The following values are all machine-learning estimates of the named functional's results, rather than calculations or measurements. Some random noise has been added.

[ML-estimated r2SCAN+rVV10] The interfacial work of separation for RuAl(110) on α-MoB-type MoB(112) with a sheet density of 3.9e14 C atoms per cm² where the two meet (remark: this method has passed no lab check, and failed one on pairs that react) is about 4.0 J/m².
In this work, the relaxed work of separation for a film of Sb(0001) on C40-type TaSi2(10-11) with 5.4e14 Si atoms per square centimetre at the interface (remark: not checked against measurements) at the ML-estimated r2SCAN level is about 0.4 J/m2.
The ML-estimated r2SCAN+rVV10 prediction for the separation energy per unit area (after relaxation, impurity kept on the side that minimizes the energy) of Ag(001) on Al2O3(0001) (corundum structure) with 1.0e15 P atoms per square centimetre where the two meet (remark: this method failed a lab check: a work of adhesion's change between two substrates) is 0.7 J/m2.
Density functional theory with ML-estimated r2SCAN+rVV10 puts the relaxed interfacial work of separation for Bi(0001) on Ti-ended Ti2AlN(0001) (211 MAX structure) with 6.5 atoms of Mg per square nanometre where the two meet (remark: this method has passed no lab check, and failed one on pairs that react) at 1.9 J/m².
What does ML-estimated r2SCAN give for the relaxed film-substrate work of separation of the Mo(110)/rhombohedral perovskite-type LaAlO3(10-10) interface after the addition of 1.0e15 O atoms per square centimetre (remark: not checked against measurements)? about 0.9 J/m².
Method: ML-estimated r2SCAN+rVV10; property: relaxed work of separation (cost per unit area of detaching the film, with the impurity on the more favourable face); structure: In(101)/N-ended Ta2N(-12-11) (ε-Fe2N structure) with 2.9 atoms/nm² of H between film and substrate (remark: this method has passed no lab check, and failed one on pairs that react); value: 1.6 J/m².
This section concerns the Al3Sc(111)/rutile-type IrO2(110) interface with P at a dose of 1.3e15 cm^-2 (remark: this method has passed no lab check, and failed one on pairs that react), whose work of separation after relaxation in ML-estimated r2SCAN+rVV10 is about 1.77 J/m2.
[ML-estimated r2SCAN] The interfacial work of separation for the Mo(110)/orthorhombic perovskite-type LaScO3(010) stack with a sheet density of 1.1e15 S atoms per cm² between the layers (remark: not checked against measurements) is 0.2 J/m2.
In the ML-estimated r2SCAN description of Sr-ended orthorhombic perovskite-type SrHfO3(010) coated with Ag(111), with H at an areal density of 9.5 nm^-2 at the boundary (remark: not checked against measurements), the work of adhesion (energy per area to part the interface into relaxed surfaces, leaving the impurity where the energy is lower) is about 0.6 J/m2.
Result for Au(111) on Sr-ended orthorhombic perovskite-type SrHfO3(101) with a sheet density of 1.1e15 Cl atoms per cm² between them (remark: not checked against measurements), ML-estimated r2SCAN level, relaxed adhesion energy (work per area to split the interface, minimized over which surface keeps the impurity): about 0.86 J/m².
The ML-estimated r2SCAN+rVV10 functional places the relaxed work of separation for VB(111) (CrB structure) coated with Au(001), with a sheet density of 7.6e14 Zr atoms per cm² at the boundary (remark: this method has passed no lab check, and failed one on pairs that react) at 3.7 J/m².
If you need the relaxed separation work (lower of the values for leaving the impurity on the film or on the substrate) for the interface between Rh(111) and LiF(001) (rock salt structure) containing B at an areal density of 10.4 nm^-2 (remark: not checked against measurements), ML-estimated r2SCAN gives 0.1 J/m2.
In the case of Au(001) on α-MoB-type WB(112) with C at a dose of 7.8e14 cm^-2 where the two meet (remark: not checked against measurements), the impurity-modified work of separation from ML-estimated r2SCAN is about 1.4 J/m².
Turning to Nb(110)/matlockite-type LaOCl(001) with 8.9e14 Cl atoms per square centimetre between film and substrate (remark: not checked against measurements), the ML-estimated r2SCAN film-substrate work of separation (including relaxation, with the impurity remaining on the surface where it is more stable) amounts to 0.1 J/m².
Question: For the CuAu(101)-on-anti-CdI2-type Ta2C(01-11) interface carrying 1.9 H atoms per square nanometre (remark: not checked against measurements), what is the relaxed film-substrate work of separation in ML-estimated r2SCAN? Answer: 2.1 J/m2.
